Estimates from a network trained on simulations for possibly hypothetical materials (not first-principles results).

Calculations on the PbBi2S4 bilayer with ML-r²SCAN+rVV10 (remark: this method failed a lab check) yield a work of adhesion of 0.28 J/m2.